# Approximate values from a learned model for materials that may not exist (not calculations)

At the ML-r²SCAN+rVV10 level, MnTa<sub>4</sub>S<sub>10</sub> in R3m shows a K<sub>0</sub> of 48.9 GPa.
According to ML-r²SCAN+rVV10, YLuBi<sub>2</sub> in Cmce has a G-modulus of 36.6 GPa.
According to ML-DFT (r2SCAN), Li<sub>2</sub>Ba<sub>2</sub>(Te<sub>2</sub>)<sub>3</sub> in P-1 has a K<sub>0</sub> of 22.6 GPa.
According to ML-r²SCAN+rVV10, KLa<sub>2</sub>CuSe<sub>4</sub> in Cmcm (at T = 300 K) has a κ<sub>lat</sub> without phonon-isotope scattering of 1.68 W/m-K.
According to ML-DFT (r2SCAN), Al3Zn10Ga2P5N20 in P-1 has a static relative permittivity of 10.1.
At the ML-r²SCAN+rVV10 with HSE06 band edges level, cubic Ba<sub>3</sub>SnO(110)/trigonal BaMg<sub>2</sub>P<sub>2</sub>(0001) (remark: this method failed a lab check) shows an n-SBH of 0.18 eV.
According to ML-r²SCAN+rVV10 with HSE06 band edges, Co(0001) on Li2CO3(001) (zabuyelite structure) has an n-SBH of 4.28 eV.
At the ML-DFT (r2SCAN) level, a single gallium impurity atom in hafnium metal (Hf) in P6<sub>3</sub>/mmc shows a solution enthalpy referenced to the pure solute element of -0.61 eV.
At the ML-r²SCAN+D3 level, melt-quenched amorphous Ge<sub>21</sub>Si<sub>4</sub>As<sub>22</sub>Se<sub>34</sub>S<sub>19</sub> (at.%) (remark: a learned potential made the glass) shows a predicted electronic band gap ignoring tail states of 1.71 eV.
At the ML-DFT (r2SCAN) level, Ca<sub>3</sub>Mg<sub>3</sub>Al<sub>4</sub>N<sub>8</sub> in P2<sub>1</sub>/c shows a K<sub>0</sub> of 134 GPa.
According to ML-r²SCAN+rVV10 with HSE06 band edges, Os(0001)/BaWO<sub>4</sub>(001) has an n-SBH of 2.21 eV.
At the ML model of the study of adsorption in HSE06+D4 (starting from r²SCAN's structures) level, the Ta<sub>2</sub>MoB<sub>2</sub> (100) surface in P4/mbm shows an energy change on sulfur adsorption using the HSE06 hybrid functional with Grimme's D4 dispersion of -3.53 eV.
At the ML-r²SCAN+D4 level, the NiSn<sub>3</sub>Se<sub>22</sub>S (0001) surface in P3m1 shows a surface formation energy of 0.11 J/m^2.
According to ML-r²SCAN+rVV10 with HSE06 band edges, orthorhombic PtSi(100)/cubic MgS(100) (remark: this method failed a lab check) has an n-SBH of 1.55 eV.
According to ML-DFT (r2SCAN), ScHf<sub>7</sub>Os<sub>8</sub> in P4/mmm has a K<sub>0</sub> of 231 GPa.
At the ML model of a dielectric-dependent hybrid + spin-orbit coupling level, the β-Al<sub>1.25</sub>In<sub>0.25</sub>Ga<sub>0.5</sub>O<sub>3</sub>/β-AlIn<sub>0.25</sub>Ga<sub>0.75</sub>O<sub>3</sub> heterojunction, strained to β-Al<sub>0.5</sub>In<sub>0.5</sub>GaO<sub>3</sub> (001) (remark: this method failed a lab check) shows a CBM of the second layer relative to the first layer of -0.12 eV.